{"compound": "CuBeGaSe3", "space_group": "Cm, No. 8", "method": "ML-r²SCAN", "mh [mₑ]": 0.6}